About these data: all values are estimated by a machine-learned model of the named method and are neither calculated nor measured. Some random noise has been added.

Density functional theory with ML-estimated r2SCAN puts the energy of segregation (dopant at the optimal interface site minus dopant in the semiconductor) for the WGe2 (MoSi2 type)/Si(110) heterointerface hosting Ge substituting for Si (remark: an idealized interface) at 0.15 eV.
The segregation energy (energy change on moving the dopant from inside the semiconductor to its most stable interface site) for B occupying one Si site at the Si(001) face beneath a layer of Ni (remark: an idealized interface), according to ML-estimated r2SCAN, is about -0.5 eV.
System: the F interstitial in the interfacial region of amorphous Al2O3/Si3Ge(001) (remark: an idealized interface; a learned potential made the glass); functional: ML-estimated r2SCAN; interfacial segregation energy (energy at the preferred interface site, taking the semiconductor interior as zero): about -2.2 eV.
Applied to one Ta atom in an interstitial position at the Ge(111) face beneath a layer of Pt (remark: an idealized interface), ML-estimated r2SCAN gives the minimum segregation energy (interface minus semiconductor interior, at the most favourable site) as -3.47 eV.
For interstitial O placed at the YSb-on-Si(111) interface (remark: an idealized interface), we find the ML-estimated r2SCAN energy of segregation (dopant at the optimal interface site minus dopant in the semiconductor) to be -1.4 eV.
We report the ML-estimated r2SCAN dopant segregation energy (best interface site relative to the semiconductor interior, negative if the interface is preferred) for an interface between Ag and Ge(001) containing N occupying one Ge site (remark: an idealized interface) as about -1.2 eV.
Property: segregation energy (best interface site versus semiconductor bulk, negative values favour pile-up); system: one Zr atom in an interstitial position sitting between the amorphous Zr0.9Al0.1O1.95 film and the Si(001) surface (remark: an idealized interface; a learned potential made the glass); ML-estimated r2SCAN value: -0.9 eV.
Result for As on the Si sublattice at the interface of SiGe(110) with an overlayer of TaB2 (AlB2 type) (remark: an idealized interface), ML-estimated r2SCAN level, segregation energy per dopant atom: -1.2 eV.
Note on an extra Mn atom between lattice sites at the Si(001) face beneath a layer of amorphous Ta0.9Nb0.1O2.5 (remark: an idealized interface; a learned potential made the glass): dopant segregation energy (positive if the dopant prefers the semiconductor interior to every interface site) with ML-estimated r2SCAN is -0.2 eV.
Next is an extra Mn atom between lattice sites at the interface of Mg on Ge(001) (remark: an idealized interface), where ML-estimated r2SCAN puts the solute segregation energy (energy with the dopant at its preferred interface site less that with it in the semiconductor) at -2.1 eV.
In the ML-estimated r2SCAN description of an interface between Ca5Si3 (relaxed from COD 1525743) and Ge(001) containing a single Cr interstitial (remark: an idealized interface), the segregation energy is about -1.66 eV.
Next is B on a host lattice site at the junction of amorphous Si0.6Ca0.4O1.16N0.29 and SiGe(001) (remark: an idealized interface; a learned potential made the glass), where ML-estimated r2SCAN puts the dopant segregation energy at -0.4 eV.
